# A fitted model's guesses

With ML-r2SCAN, we obtain for Pd₆SiZn₅ (space group Immm) a ρ_0λ product of 11.3 ×10⁻¹⁶ Ω m².

With ML-r2SCAN, we obtain for Mg₈O₅Si₁₈ (space group Pmm2) a F_vib including zero-point energy at 600 K of -55 meV atom⁻¹.

With ML-r2SCAN, we obtain for Fe₉Mo₁₀Ni₂Ta₃ (space group Immm) a stiffness matrix element C13 of 153 GPa.

With ML-revTPSS, we obtain for Ti8Ge6MoRu (space group Pmmm) a largest local moment of 0.260 μB.

Calculations on Be₃Hf₂N₆Ti (space group C2/m) with ML-r2SCAN yield a highest polar LO phonon frequency of 875 cm^-1.

With ML-r2SCAN+SOC, we obtain for CdCs₄Sn₂Zn (space group C2/m) a k-linear conduction-band spin-splitting coefficient of 0.0000 eV Å.

Calculations on Mo₂S₆W (space group P6̄m2) with ML-r2SCAN+rVV10 shifted to the HSE06 gap yield a refractive index perpendicular to the c axis at 589 nm of 4.63.

With ML-r2SCAN, we obtain for glassy B₂₅Co₂₃Cr₂₃W₂₉ (remark: a learned potential made the glass) an average number of nearest neighbors per atom of 11.9.